Within ML-r2SCAN meta-GGA, a neutral I vacancy defect in Li4Al3Zr3O12I in P-43n, No. 218 (I-rich) is found to have a formation energy of 4.2 eV.

Within ML-r2SCAN meta-GGA, a neutral Ho vacancy defect in HoCu2O4 in C2/c, No. 15 (Ho-rich) is found to have a formation energy of 12.5 eV.

Within ML-r2SCAN meta-GGA, a neutral Mn vacancy defect in Nb3Mn8Rh in P3m1, No. 156 (Mn-rich) is found to have a formation energy of 1.7 eV.

Within ML-r2SCAN meta-GGA, a neutral N vacancy defect in ScTi2CuN in I4/mcm, No. 140 (N-rich) is found to have a formation energy of 5.2 eV.